# Machine-learning estimates for known or invented materials

KLiP2O6 [P2_1/c, no. 14], (001)-oriented surface by ML-r²SCAN+rVV10 → E_vac − E_VBM 6.79 eV
film of Mo(110) on V-terminated VB2(0001) by ML-r²SCAN+rVV10 (remark: this method failed a lab check) → interface separation energy 5.78 J/m^2
Sr2Ta2O7 [Cmcm, no. 63], carriers: electrons by ML-HSE06 without spin-orbit coupling, over all directions → average electron effective mass 0.86 mₑ
β-Al0.5In0.25Ga1.25O3/β-(In0.25Ga0.75)2O3, pseudomorphic on β-Al0.25Ga1.75O3(−201) by an ML model of a dielectric-dependent hybrid + spin-orbit coupling (remark: this method failed a lab check) → VBO (β-Al0.5In0.25Ga1.25O3 − β-In0.5Ga1.5O3) -0.17 eV